# Learned estimates of DFT results for possibly hypothetical materials (not simulated directly)

Ca2ZnP6 [C2/c] / ML-DFT-r2SCAN / energy separation between the two lowest conduction bands: 0.2 eV
interface of AlₓGa₁₋ₓAs (x = 0.875) with InₓGa₁₋ₓAs (x = 0.6875), pseudomorphic on InP(001) / ML-HSE06 + SOC / estimated bandgap of In₀.₆₈₇₅Ga₀.₃₁₂₅As: 0.48 eV
Y₂Ir₄CuP₃ [P4̄m2] / ML-DFT-r2SCAN / minimum principal-axis bare plasma energy ħω_p,min: 2.4 eV
Sr₂Pt₄AgAl₃ [P4̄m2] / ML-DFT-r2SCAN / max. plasma freq.: 4.9 eV
Tb₂SiO₅ [C2/c], interstitial B / ML-r2SCAN, against HSE06's band edges (remark: 4f levels left out) / energy separation between the deepest defect level and the nearest band edge: 2.4 eV
NaCu₂TaSe₄ [P3̄] / ML-r2SCAN+rVV10 and r2SCAN / max. polar LO freq.: 296 cm⁻¹
Y₉Zr₂CdN₇ [P4mm] / ML-DFT-r2SCAN / v_l: 6.1 km s⁻¹
Y₅GeIn₆ [Immm] / ML-DFT-r2SCAN / density of states at the Fermi energy: 0.46 per eV per atom
PrBi2O4Br [P4/mmm] / ML-DFT-r2SCAN / integrated intensity of the strongest infrared absorption band: 4903 km/mol
Ca₂Rh₃GaSi₄ [P4̄m2] / ML-DFT-r2SCAN / absorption cross section per particle volume (C_abs/V) for a small sphere immersed in water, 700 to 1350 nm: 4.6 μm²/μm³
Hg0.625Zn0.375Te/Hg0.375Cd0.625S0.25Te0.75 on MgTe(001) / ML-HSE06 + SOC / estimated bandgap of Hg₀.₆₂₅Zn₀.₃₇₅Te: 0.28 eV
LiNO₃ [P2₁2₁2₁] / ML-HSE06+D3 / cell volume per atom: 11 Å^3/atom
Gd₂VO₄(TaO₄) [I4̄m2] / ML-r2SCAN shifted to the HSE06 gap / ordinary-ray index of refraction at a wavelength of 589 nm: 2.0
double perovskite Gd₂MgIrO₆ / ML-DFT-r2SCAN / estimated E_g (direct): 0.2 eV
Sr2TiSnO6 [Fm-3m] / ML-DFT-r2SCAN / max. polar LO freq.: 785 cm⁻¹
YNi₂Zn [Pmma] / ML-DFT-r2SCAN / ε″ (interband, 0.75 eV): 53